SnF3(100) (Fm-3m) deposited on BaSnO3(100) (Pm-3m) | ML-r2SCAN+rVV10 with HSE06 band edges | valence offset (film less substrate) 0.56 eV
HfS3(001) (P21/m) deposited on GaNbO4(010) (P2/c) | ML-r2SCAN+rVV10 with HSE06 band edges | valence offset (film less substrate) 1.21 eV
CuGaS2(101) (I-42d) deposited on TiO2(110) (P42/mnm) | ML-r2SCAN+rVV10 with HSE06 band edges | valence offset (film less substrate) 2.31 eV
SrHCl(001) (P4/nmm) deposited on SrMoO4(001) (I41/a) | ML-r2SCAN+rVV10 with HSE06 band edges | valence offset (film less substrate) 1.64 eV